Properties predicted by machine learning for materials that may not exist (not first-principles results):

Formula; Symmetry; Method; Mean electron mass [electron masses]
Hf₂TeO₁₂P₂; Pbcn, #60; ML-r2SCAN meta-GGA; 1.25
CaTa(PO4)2; C2/m; ML-r2SCAN meta-GGA; 5.3
Sn₃Nb₂Ti₂Li₄O₁₆; C2/m, #12; ML-r2SCAN meta-GGA; 1.57
C₆H₁₈Cl₃InO₃S₃; P1̄, #2; ML-r2SCAN+rVV10; 3.3